Neural-network predictions for materials that may not exist:

ML-r²SCAN+rVV10 predicts that Pnma CaTiO3(100) on Fd-3m Si(110) (remark: this method failed a lab check) has a work of separation W_sep of 1.79 J m⁻².
ML-r²SCAN+rVV10 predicts that a film of cubic calcium sulfide (100) on cubic lead selenide (111) (remark: this method failed a lab check) has a work of separation W_sep of 0.37 J m⁻².